{"compound": "ScMgAuGe2", "space_group": "P4/nmm", "method": "ML-DFT (r2SCAN)", "estimated band gap [eV]": 0.00}
{"compound": "AlInFeSe4", "space_group": "Pnma", "method": "ML-r2SCAN+rVV10", "estimated band gap [eV]": 0.40}
{"compound": "C11H24N2O4", "space_group": "P1", "method": "ML-r2SCAN+rVV10", "estimated band gap [eV]": 5.50}
{"compound": "GdS2 (gadolinium disulfide)", "space_group": "P21/c", "method": "ML-r2SCAN+rVV10", "estimated band gap [eV]": 0.66}
{"compound": "HgGeSn", "space_group": "R3m", "method": "ML-r2SCAN+D4", "estimated band gap [eV]": 0.00}
{"compound": "La2Pd4GeAs3", "space_group": "P-4m2", "method": "ML-DFT (r2SCAN)", "estimated band gap [eV]": 0.00}
{"compound": "Bi2TeSe2", "space_group": "P-3m1", "method": "ML-DFT (r2SCAN)", "estimated band gap [eV]": 1.00}
{"compound": "Ca16In7Ir4Pd4Au", "space_group": "P4/mmm", "method": "ML-DFT (r2SCAN)", "estimated band gap [eV]": 0.00}
{"compound": "LaMg8Zr2Ti", "space_group": "C2/m", "method": "ML-DFT (r2SCAN)", "estimated band gap [eV]": 0.00}
{"compound": "KGdHfO4", "space_group": "Pbcm", "method": "ML-DFT (r2SCAN)", "estimated band gap [eV]": 4.28}
{"compound": "ScMgInGa", "space_group": "Pmmm", "method": "ML-DFT (r2SCAN)", "estimated band gap [eV]": 0.00}
{"compound": "HfTa2C3", "space_group": "P-42m", "method": "ML-DFT (r2SCAN)", "estimated band gap [eV]": 0.00}